Note: every value here is a machine-learned estimate of the named method's result; none was calculated or measured. Some random noise has been added.

The estimated HSE vacancy-dopant cluster binding energy (amount by which the neutral cluster lies below all its isolated neutral parts) for a dopant-vacancy complex of composition Al2C2V in diamond cubic silicon (Fd-3m, no. 227) is 2.34 eV.
According to estimated HSE, the binding energy Eb for neutral defects (positive = bound) for Bi on Si's site next to interstitial Mo in diamond cubic Si (Fd-3m) equals 0.07 eV.
Property: binding energy of the complex (energy released on pairing) for neutral pair from neutral constituents; system: As on Ge's site next to Zn on Ge's site in diamond-cubic Ge (Fd-3m); estimated HSE value: about 1.4 eV.
The interface segregation energy (referenced to the dopant inside the semiconductor, negative if the best interface site attracts it) for B at a site normally held by Ge at the Bi (arsenic type)/Ge(111) interface (remark: an idealized interface), according to estimated r²SCAN, is 0.13 eV.
For the complex formed when an extra Sc atom between lattice sites joins a monovacancy with two Al substituted in its first shell in silicon (Si) (remark: all defects neutral), we find the estimated HSE interstitial-to-cluster binding energy to be 2.1 eV.
In this work, the relaxed work of separation for the interface between Au(001) and CrB-structured TaB(101) containing C at a dose of 8.9e14 cm^-2 (remark: not checked against measurements) at the estimated r²SCAN level is 1.46 J m-2.
For diamond cubic Si containing the B_i defect attached to the In3V complex, estimated HSE gives the attachment energy (one extra neutral interstitial joining a neutral cluster, positive if bound) as 3.3 eV.
In the estimated r2SCAN+rVV10 description of lithium niobate-structured LiTaO₃(101̄0) covered first with N impurities at 1.1e15 cm⁻² and then with Rh(111) (remark: this method failed a lab check: a work of adhesion's change between two substrates), the work of separation is about 0.5 J m-2.
The estimated HSE value of the binding energy (positive if they attract) (between neutral defects) for Ca_{Si}-P_{Si} in silicon-I is 2.6 eV.
